Estimated by a model fitted to DFT

According to ML-estimated r²SCAN+rVV10, a Ta2GaC (0001) (P63/mmc)/K (100) (Im-3m) stack has an interfacial work of separation of 1.15 J m⁻².
At the ML-estimated r²SCAN+rVV10 level, R-3m RbTmS2(0001) on C2/m BiSe2(10-1) shows an interfacial work of separation of 0.61 J m⁻².
According to ML-estimated r²SCAN+rVV10, a HfB2 (0001) (P6/mmm)/ZnGeN2 (010) (Pna21) stack (remark: this method failed a lab check: work of separation) has an interfacial work of separation of 3.9 J m⁻².
According to ML-estimated r²SCAN+rVV10, a ZrCl2 (0001) (R3m)/MgF2 (110) (P42/mnm) stack has an interfacial work of separation of 0.23 J m⁻².
At the ML-estimated r²SCAN+rVV10 level, a TiTc (100) (Pm-3m)/NbN (100) (Fm-3m) stack shows an interfacial work of separation of 6.21 J m⁻².
According to ML-estimated r²SCAN+rVV10, R-3m B13C2(0001) on P63/mmc WS2(0001) (remark: this method failed a lab check: work of separation) has an interfacial work of separation of 0.99 J m⁻².
According to ML-estimated r²SCAN+rVV10, a TaO2 (110) (P42/mnm)/BiOCl (001) (P4/nmm) stack (remark: this method failed a lab check: work of separation) has an interfacial work of separation of 0.64 J m⁻².
At the ML-estimated r²SCAN+rVV10 level, a Li (111) (Im-3m)/Sm (0001) (P63/mmc) stack shows an interfacial work of separation of 1.33 J m⁻².
At the ML-estimated r²SCAN+rVV10 level, a CsPbBr3 (110) (Pm-3m)/CuGaS2 (101) (I-42d) stack shows an interfacial work of separation of 0.48 J m⁻².
At the ML-estimated r²SCAN+rVV10 level, an Ag3PS4 (010) (Pmn21)/RbSmSe2 (0001) (R-3m) stack shows an interfacial work of separation of 0.33 J m⁻².
According to ML-estimated r²SCAN+rVV10, a Mo2N (001) (I41/amd)/NbAu2 (11-20) (P6/mmm) stack has an interfacial work of separation of 3.49 J m⁻².
According to ML-estimated r²SCAN+rVV10, Fm-3m YH2(111) on Pm-3m ZrIr3(111) has an interfacial work of separation of 2.79 J m⁻².
According to ML-estimated r²SCAN+rVV10, the SrMoO4 (001) (scheelite type)/AgMg (110) interface (remark: this method failed a lab check: a work of adhesion's change between two substrates) has an interfacial work of separation of 0.69 J m⁻².
According to ML-estimated r²SCAN+rVV10, Pm-3m YMg(111) on Fm-3m ScAs(100) has an interfacial work of separation of 1.45 J m⁻².
At the ML-estimated r²SCAN+rVV10 level, a PtAl (110) (P213)/Bi (01-12) (R-3m) stack shows an interfacial work of separation of 1.8 J m⁻².
At the ML-estimated r²SCAN+rVV10 level, a Ru (0001) (P63/mmc)/LaZn5 (0001) (P6/mmm) stack shows an interfacial work of separation of 4.11 J m⁻².
At the ML-estimated r²SCAN+rVV10 level, a Co2MnSn (111) (Fm-3m)/Ag2BaSnSe4 (010) (I222) stack (remark: this method failed a lab check: work of separation) shows an interfacial work of separation of 2.11 J m⁻².
According to ML-estimated r²SCAN+rVV10, an YGe3 (010) (Cmcm)/Ti2C (100) (Fd-3m) stack has an interfacial work of separation of 2.84 J m⁻².
At the ML-estimated r²SCAN+rVV10 level, I4/mcm Ta2Ni(101) on I41/amd YSi2(103) shows an interfacial work of separation of 4.12 J m⁻².
According to ML-estimated r²SCAN+rVV10, Fm-3m Li2Te(111) on Pnma Sb2S3(100) has an interfacial work of separation of 0.31 J m⁻².
According to ML-estimated r²SCAN+rVV10, a CoSi2 (110) (Fm-3m)/CdSe (110) (F-43m) stack (remark: this method failed a lab check: work of separation) has an interfacial work of separation of 1.02 J m⁻².
At the ML-estimated r²SCAN+rVV10 level, a SrGa4 (101) (I4/mmm)/HfIr3 (100) (Pm-3m) stack shows an interfacial work of separation of 4.28 J m⁻².
According to ML-estimated r²SCAN+rVV10, a La (0001) (P63/mmc)/Zr3Al3C5 (0001) (P63/mmc) stack has an interfacial work of separation of 2.18 J m⁻².
At the ML-estimated r²SCAN+rVV10 level, a ZnO (10-10) (P63mc)/SnTe (100) (Fm-3m) stack shows an interfacial work of separation of 0.82 J m⁻².
At the ML-estimated r²SCAN+rVV10 level, a K2SO4 (100) (Pnma)/SnWO4 (010) (Pnna) stack shows an interfacial work of separation of 0.49 J m⁻².
At the ML-estimated r²SCAN+rVV10 level, a Ba5Ta4O15 (0001) (P-3m1)/CsF (100) (Fm-3m) stack shows an interfacial work of separation of 0.58 J m⁻².
According to ML-estimated r²SCAN+rVV10, F-43m SiC(100) on P63/mmc BN(0001) has an interfacial work of separation of 1.31 J m⁻².
At the ML-estimated r²SCAN+rVV10 level, a Ni3C (11-23) (R-3c)/Ni2Si (100) (Pnma) stack shows an interfacial work of separation of 3.89 J m⁻².
At the ML-estimated r²SCAN+rVV10 level, the LiF (110) (rock salt type)/Sn (100) interface (remark: this method failed a lab check: a work of adhesion's change between two substrates) shows an interfacial work of separation of 0.33 J m⁻².
At the ML-estimated r²SCAN+rVV10 level, a HfH2 (101) (I4/mmm)/NbTe2 (20-1) (C2/m) stack shows an interfacial work of separation of 0.95 J m⁻².
According to ML-estimated r²SCAN+rVV10, an YSi2 (10-10) (P6/mmm)/CuGaTe2 (110) (I-42d) stack (remark: this method failed a lab check: work of separation) has an interfacial work of separation of 0.82 J m⁻².
At the ML-estimated r²SCAN+rVV10 level, the In2O3 (11−20) (corundum structure)/Ga (010) interface (remark: this method failed a lab check: a work of adhesion's change between two substrates) shows an interfacial work of separation of 1.65 J m⁻².